Estimated by a model fitted to DFT

Formula, Theory, Work of separation W_sep [J/m^2]
I-42m V3S(110) on Fm-3m Ca(110), surrogate r2SCAN+rVV10, 1.7